Estimates from a network trained on simulations for possibly hypothetical materials

With ML-HSE06, we obtain for Bi7TlTa8O8N16 (P1) an E_f of -0.98 eV/atom.
Calculations on Ga2AsP(112) [zincblende (110)] with a CaMoO4(001) overlayer with ML-r2SCAN+rVV10 with HSE06 band edges yield a valence band offset Ev(CaMoO4) − Ev(Ga2AsP) of -3.89 eV.